| formula | symmetry | case | functional | remark | result |
|---|---|---|---|---|---|
| BaAl4O7 | Pmn21 | N on O's site | ML-HSE | further charges may be stable | (-/0) defect level above the top of the valence band 2.4 eV |
| BaTc2O8 | P-3m1 | - | ML-r²SCAN | - | modulus of rigidity 9 GPa |
| Al3Cr3Ni5Rh5 | Fmmm | (100) face | ML-r²SCAN | - | E_ads(H) from r2SCAN -0.8 eV |
| Nb3Sn(100) on GaP(110), fit 2 | - | - | ML-r²SCAN+rVV10 | this method failed a lab check | work of separation 2.6 J/m² |
| silver (Ag) | Fm-3m | dilute Fe solute | ML-r²SCAN | - | enthalpy of solution from the pure element 1.2 eV |
| Ba2SrRe3Sb3O21 | P21/c | - | ML-r²SCAN+U | - | modulus of rigidity 31 GPa |
| Th3HfO8 | Pmmm | - | ML-G0W0 with spin-orbit coupling | - | predicted band gap Eg 5.9 eV |
| LaZr12Ni8P6 | C2/c | - | ML-r²SCAN | - | ΔEf -1.0 eV per atom |